Mn6Ga (R-3m, no. 166), (0001) slab by ML-RPBE => adsorption energy of atomic oxygen at the GGA-RPBE level -1.01 eV
Ga4NiRu3W4 (Pnma, no. 62), (112) slab by an ML model of the study of adsorption in HSE06 (starting from r2SCAN's structures) => HSE06 adsorption energy of F -1.24 eV
FeCrTe4 (P-1, no. 2), (011) slab by ML-RPBE => adsorption energy of atomic hydrogen at the GGA-RPBE level 0.46 eV
CaAgIn (P-62m, no. 189), (10-10) slab by ML-RPBE => adsorption energy of atomic oxygen at the GGA-RPBE level -1.31 eV
Ta8Ti2CrFe (P1, no. 1), (01-2) slab by ML-r²SCAN => H2O adsorption energy using the regularized-restored SCAN (r²SCAN) functional -0.96 eV
Ni3Ir13 (Amm2, no. 38), (111) slab by ML-RPBE => adsorption energy of atomic oxygen at the GGA-RPBE level 0.47 eV
YTiC2 (R-3m, no. 166), (01-18) slab by an ML model of the study of adsorption in HSE06+D4 (starting from r2SCAN's structures) => energy change on hydrogen adsorption using the HSE06 hybrid functional with Grimme's D4 dispersion -1.63 eV
PdPt (Pm-3m, no. 221), (110) slab by ML-RPBE => adsorption energy of atomic hydrogen at the GGA-RPBE level -0.41 eV
CaPd5As2 (Immm, no. 71), (103) slab by an ML model of the study of adsorption in HSE06+D4 (starting from r2SCAN's structures) => energy change on hydrogen adsorption using the HSE06 hybrid functional with Grimme's D4 dispersion -0.52 eV
Sc3NbFeCo8Sn4 (C2/m, no. 12), (31-2) slab by ML-RPBE => adsorption energy of atomic nitrogen at the GGA-RPBE level -1.45 eV
HoHO2 (R-3m, no. 166), (10-11) slab by an ML model of the study of adsorption in HSE06 (starting from r2SCAN's structures) => HSE06 adsorption energy of H 1.17 eV
VMnC2 (R-3m, no. 166), (10-14) slab by ML-r²SCAN => ΔE_F* (r2SCAN) -0.41 eV